Compound	Space group	Case	Functional	Defect formation energy [eV]
NiCd3Ta4O14	Pmna	neutral O vacancy, O-rich	ML-HSE06	4.56
Sr(BF4)3	P63/m	V_F (q = 0) defect, F-rich conditions	ML-r²SCAN	1.65
Zr4NiGe	P4/mcc	V_Zr (q = 0) defect, Zr-rich conditions	ML-r²SCAN	2.98
BaTa2O6	P-31m	V_Ta (q = 0) defect, Ta-rich conditions	ML-r²SCAN	15.54
CrAs	Pnma	V_As (q = 0) defect, As-rich conditions	ML-r²SCAN	2.54
Ba12HfTl4W4O34	I-4	V_O (q = 0) defect, O-rich conditions	ML-r²SCAN	-0.13
ScTi2B2	C2/m	neutral B vacancy, B-rich	ML-r²SCAN	2.76
LaIrNi	Imma	V_Ni (q = 0) defect, Ni-rich conditions	ML-r²SCAN	1.32
Mg3(BO3)P	P63/mmc	neutral P vacancy, P-rich	ML-r²SCAN	4.66
Pd2MnAl	I4/mmm	V_Mn (q = 0) defect, Mn-rich conditions	ML-r²SCAN	1.12
V2CSi	P63/mmc	v_C (q = 0) defect, C-rich conditions	ML-r²SCAN	1.51
CdSb2O6	P42/mnm	V_Cd (q = 0) defect, Cd-rich conditions	ML-r2SCAN+U	6.92
HfTi2O6	C2/m	V_O (q = 0) defect, O-rich conditions	ML-r²SCAN	5.65
Ba6Mg2Al6In5Sb	P-3	V_Mg (q = 0) defect, Mg-rich conditions	ML-r²SCAN	1.06
Ni3Pt7	C2/m	V_Ni (q = 0) defect, Ni-rich conditions	ML-r²SCAN	1.06
Y3AgGeS7	P63	neutral S vacancy, S-rich	ML-r²SCAN	1.74
MgZr5Sc15Co14	Cm	V_Sc (q = 0) defect, Sc-rich conditions	ML-r²SCAN	1.69
ScTi3N5	C2/m	V_N (q = 0) defect, N-rich conditions	ML-r²SCAN	1.34
Ag3Au8Si3	Pnnm	V_Au (q = 0) defect, Au-rich conditions	ML-r²SCAN	0.47
Ba3O2S3	I4/mmm	V_Ba (q = 0) defect, Ba-rich conditions	ML-r2SCAN+rVV10	6.81
KSr2Ta3Al2O13	R3m	V_O (q = 0) defect, O-rich conditions	ML-r²SCAN	6.43
BaMg2Ni3	P6/mmm	neutral Mg vacancy, Mg-rich	ML-r²SCAN	1.36
PrZnSn	P63/mmc	V_Zn (q = 0) defect, Zn-rich conditions	ML-r²SCAN	1.11
Ra2PbThO6	R-3	neutral O vacancy, O-rich	ML-r²SCAN	3.10